Approximate values: calculated results with some random noise added.

The binding energy Eb (energy cost of separating the pair) for neutral defects that approximate HSE06 assigns to a pair made of antisite Ga on the As sublattice and substitutional Te on the As site in zinc-blende GaAs is about 1.4 eV.
System: a vertical Mo₀.₇₅W₀.₂₅Te₂/HfS₂ heterostructure of monolayers (remark: unreliable, as it has next to no gap; this method failed a lab check: barrier for holes); functional: approximate r2SCAN+rVV10 with HSE06 band edges; valence-band edge of HfS₂ above that of Mo₀.₇₅W₀.₂₅Te₂: -1.76 eV.
With exchange and correlation described by approximate r2SCAN, the GB segregation energy E_seg per defect for structure II of the Σ27(552) boundary in tungsten co-substituted with fluorine on the loose site and hydrogen on the tight site is -1.15 eV.
The approximate r2SCAN+rVV10 with HSE06 band edges value of the ΦBp for PdHg(111)/SnO(001) (remark: this method failed a lab check: a barrier's change between two metals on one substrate) is 0.4 eV.
In the approximate r2SCAN+rVV10 with HSE06 band edges description of an InSe(0001) [P6̄m2]/ScVO₄(100) heterostructure, the valence-band edge of InSe above that of ScVO₄ is 3.09 eV.
In this work, the binding energy Eb (energy cost of separating the pair) for neutral defects for La on Hf's site next to S on O's site in monoclinic HfO2 (P21/c) (remark: a level of La_Hf–S_O may be missing) at the approximate HSE06 level is 1.53 eV.
Q: What is the approximate r2SCAN with HSE06 band edges ΦBp for a Cr₃Si contact on Si(111), with interfacial Ir (remark: this method failed its lab check)? A: about 0.49 eV.
With approximate r2SCAN+rVV10, the separation work for OsAs₂(010) with a CrCl₃(0001) overlayer is 0.08 J m⁻².
Entry for a vertical CaI₂/PtSe₂ heterostructure of monolayers (remark: this method failed a lab check: barrier for holes): approximate r2SCAN+rVV10 with HSE06 band edges valence-band edge of PtSe₂ above that of CaI₂ = about 1.27 eV.
For reference, the approximate r2SCAN ideal work of separation with unrelaxed surfaces for Bi₃Ni on top of a-SiO₂ (remark: a learned potential made the glass) is about 0.11 J m⁻².
